Approximate values from a learned model for materials that may not exist.

When a substitutional K impurity at the Ba site in high-temperature BaGeO₃ is calculated with ML-DD-RSH-CAM (remark: further charges may be stable), the E(0/-1) - E_VBM is 2.5 eV. We ran ML-hybrid DFT (HSE06) on a substitutional Ni impurity at the La site in AlLaS₃ (space group Cmc2₁) (remark: further charges may be stable) and found that its E(0/-1) - E_VBM is 0.3 eV. When a substitutional Li impurity at the Mg site in olivine-type GeMg₂Se₄ is calculated with ML-r2SCAN with HSE06 band edges (remark: further charges may be stable), the E(0/-1) - E_VBM is 0.4 eV. We ran ML-r2SCAN with HSE06 band edges on a substitutional As impurity at the O site in Ba₂O₆ScTa (space group Fm-3m) (remark: further charges may be stable) and found that its E(0/-1) - E_VBM is 2.8 eV. When a Si-on-As antisite defect in As₂BeSi (space group I-42d) is calculated with ML-DD-RSH-CAM (remark: further charges may be stable), the E(0/-1) - E_VBM is 0.3 eV. We ran ML-hybrid DFT (HSE06) on a substitutional Cr impurity at the Zn site in HgSe₃Zn₂ (space group Cc) (remark: further charges may be stable) and found that its E(0/-1) - E_VBM is 1.5 eV. We ran ML-r2SCAN with HSE06 band edges on a substitutional N impurity at the O site in La₂O₇Zr₂ pyrochlore (remark: further charges may be stable) and found that its E(0/-1) - E_VBM is 1.9 eV. When Al on Ge's site in Ba2Ge (space group Pnma) is calculated with ML-r2SCAN with HSE06 band edges (remark: further charges may be stable), the E(0/-1) - E_VBM is 0.3 eV.